ML-r2SCAN+rVV10 gives BiCrBPTe₆ [#2] an estimated gap slope with log volume of 2.24 eV.
ML-DFT-r2SCAN gives SrTi(PO₄)₂ [#2] an estimated gap slope with log volume of -1.12 eV.
ML-r2SCAN+rVV10 predicts that C₈H₁₂CaN₂O₈ [#14] has an estimated gap slope with log volume of 0.91 eV.
ML-r2SCAN+rVV10 gives IrTe₆Cl₃ [#167] an estimated gap slope with log volume of 1.52 eV.
ML-DFT-r2SCAN predicts that LaBi3O6 [Cmcm] has an estimated gap slope with log volume of 2.18 eV.
ML-r2SCAN+rVV10 predicts that K₂ZnBr₄ [#62] has an estimated gap slope with log volume of -0.45 eV.
ML-DFT-r2SCAN gives CaBi₂TiO₆ [#146] an estimated gap slope with log volume of 1.37 eV.
ML-DFT-r2SCAN predicts that Ag2BiYSe4 [P2/m] has an estimated gap slope with log volume of 1.72 eV.
ML-DFT-r2SCAN gives CaZr(PO₄)₂ [#2] an estimated gap slope with log volume of -1.96 eV.
ML-r2SCAN+U+rVV10 predicts that C₂H₇FeO₈Cr [#14] has an estimated gap slope with log volume of 0.20 eV.
ML-DFT-r2SCAN predicts that Y₃ScS₆ [#206] has an estimated gap slope with log volume of 1.67 eV.
ML-DFT-r2SCAN gives BaNa2ZrNb2O12 [C2/m] an estimated gap slope with log volume of -0.95 eV.
ML-r2SCAN+rVV10 gives Ca₂AgBiTe₄ [#10] an estimated gap slope with log volume of -0.27 eV.
ML-r2SCAN+rVV10 predicts that K₂(N₃)I [#127] has an estimated gap slope with log volume of -1.72 eV.
ML-r2SCAN+U predicts that Sr₂ZnH₃F₃ [#2] has an estimated gap slope with log volume of -1.43 eV.
ML-DFT-r2SCAN gives LiPO3 [C2/c] an estimated gap slope with log volume of -3.16 eV.
ML-r2SCAN+U predicts that MnCrTiO₆ [#102] has an estimated gap slope with log volume of -1.69 eV.
ML-DFT-r2SCAN gives BaZn₂BeO₄ [#121] an estimated gap slope with log volume of -3.26 eV.
ML-r2SCAN+rVV10 predicts that C4Cs4F3LiO6S [P21/c] has an estimated gap slope with log volume of -0.84 eV.
ML-DFT-r2SCAN predicts that Na₃BiCu₂O₆ [#12] has an estimated gap slope with log volume of -1.62 eV.
ML-r2SCAN+rVV10 gives Ba₂GeS₄ [#11] an estimated gap slope with log volume of 0.94 eV.
ML-DFT-r2SCAN gives Sr₃B₆F₁₂N₂ [#147] an estimated gap slope with log volume of -2.23 eV.
ML-r2SCAN+U gives CuYF₅ [#15] an estimated gap slope with log volume of 0.79 eV.
ML-DFT-r2SCAN predicts that NaBiF₄ [#88] has an estimated gap slope with log volume of -0.82 eV.
ML-r2SCAN+U predicts that SrCoP₂O₇ [#14] has an estimated gap slope with log volume of 0.70 eV.
ML-DFT-r2SCAN gives MgSn2Bi6Se7S7 [P3] an estimated gap slope with log volume of 1.38 eV.
ML-r2SCAN+rVV10 predicts that AuVO4 [Cc] has an estimated gap slope with log volume of 0.10 eV.
ML-r2SCAN+rVV10 predicts that S₃H₁₄FGe₂InBr₂O₇ [#2] has an estimated gap slope with log volume of -0.88 eV.
ML-r2SCAN+U predicts that Na6VF8 [Fm-3m] has an estimated gap slope with log volume of -1.73 eV.
ML-DFT-r2SCAN gives Li₂S₂O₇ [#62] an estimated gap slope with log volume of -2.54 eV.
ML-r2SCAN+rVV10 gives C₁₄H₁₆CuN₂O₆ [#14] an estimated gap slope with log volume of 0.14 eV.
ML-DFT-r2SCAN predicts that CsTa(AsO4)2 [Pmn21] has an estimated gap slope with log volume of -0.83 eV.